ML estimates for possibly hypothetical materials (not simulated directly).

1. Ga₃Ge₄ (R-3m, No. 166): ML-r2SCAN+rVV10 σ_abs/V for a small spherical nanoparticle in water at λ = 700–1350 nm 3.80 μm²/μm³
2. C14 Laves phase Re₂Sm: ML-r2SCAN σ_abs/V for a small spherical nanoparticle in water at λ = 700–1350 nm 3.06 μm²/μm³
3. Cu₂GaLaSi (P4/nmm, No. 129): ML-r2SCAN σ_abs/V for a small spherical nanoparticle in water at λ = 700–1350 nm 7.90 μm²/μm³
4. EuPt₂Si₂ (P3m1, No. 156): ML-r2SCAN σ_abs/V for a small spherical nanoparticle in water at λ = 700–1350 nm 5.37 μm²/μm³